# ML estimates for known or invented materials (not calculations)

Within ML-DFT-PBEsol, Co3HfSi2 in Pmmn is found to have a formation energy of -0.77 eV per atom. Within ML-r2SCAN+rVV10, the cubic LaRh2(100)/tetragonal BaSe3(001) interface (remark: this method failed a lab check) is found to have a work of separation of 3.06 J/m². Sb3H26C24N3O2 in P-1 (at 300 K) was studied in ML-DFT-r2SCAN, where its isotopically pure lattice thermal conductivity equals 1.26 W/(m K). Within ML-DFT-r2SCAN, GaCu3O3 in R-3m is found to have a predicted band gap of 0.17 eV. Within ML-DFT-r2SCAN, TaY deposited on amorphous SiO2 (remark: a learned potential made the glass; this method failed a lab check) is found to have an effective work function of 3.17 eV. amorphous Al72Mg21B7 oxynitride with 45% N was studied in ML-r2SCAN+rVV10 (remark: a learned potential made the glass), where its Young's modulus equals 171 GPa. BaNiAsS4F in P212121 (at 300 K) was studied in ML-DFT-r2SCAN, where its isotopically pure lattice thermal conductivity equals 0.97 W/(m K). A dilute Sn solute in Au in Fm-3m was studied in ML-DFT-r2SCAN, where its heat of solution from its element equals 0.10 eV. Within ML-r2SCAN+rVV10, a neutral Te vacancy (V(Te)) in Ag3Y2KTe5 in Cmcm (Te-rich) is found to have a formation energy of 2.19 eV. Hf2Au on GaN(0001) was studied in ML-DFT-r2SCAN, where its interface energy equals -0.23 J/m². Ti4AsN2 in Cmcm was studied in ML-DFT-r2SCAN, where its resistivity at 300 K equals 61 μΩ cm. LaFeTeO6 in P-31c was studied in ML-r2SCAN+U and HSE06, where its static dielectric constant equals 15.9. Within ML-DFT-r2SCAN, a (11-2) slab of Al4LaC3N in C2/m (from the bulk band edges) is found to have an ionization potential of 3.72 eV. Ga3MgPd4Ca2 in P-4m2 was studied in ML-DFT-r2SCAN, where its formation energy equals -0.73 eV per atom. A neutral N vacancy (V(N)) in TaHfGa2N5 in Cm (N-rich) was studied in ML-DFT-r2SCAN, where its formation energy equals 2.33 eV. Within ML-DFT-r2SCAN, a (001) slab of Sc6GeO5 in I4/mmm is found to have a surface energy of 0.92 J/m². Within ML-DFT-r2SCAN, Ca3Zn2Si3 in Cmcm is found to have a predicted band gap of 0.00 eV. Within ML-r2SCAN+rVV10, amorphous Hf-W-O (cation ratio Hf:W = 65:35) (remark: a learned potential made the glass) is found to have a formation energy of -3.09 eV/atom. ThCrCaN4 in P21/m was studied in ML-DFT-r2SCAN, where its hole mass equals 2.03 m_e. amorphous B-doped Ta2O5 (16 cation % B) was studied in ML-DFT-r2SCAN (remark: a learned potential made the glass), where its static dielectric constant equals 16.6. Within ML-DFT-r2SCAN, a (001) slab of K2Cu3Pd4O12 in P-1 (from the bulk band edges) is found to have an ionization potential of 3.37 eV. Within ML-r2SCAN+U, Rb2MnF4 in Pbcm is found to have a mean electron effective mass of 0.52 electron masses. amorphous Hf-Zn-O (cation ratio Hf:Zn = 75:25) was studied in ML-r2SCAN+rVV10 (remark: a learned potential made the glass), where its Young's modulus equals 138 GPa. Within ML-HSE06+D3, ordered Zn0.75Cd0.25Br2 in P63mc is found to have a formation energy of -0.97 eV per atom.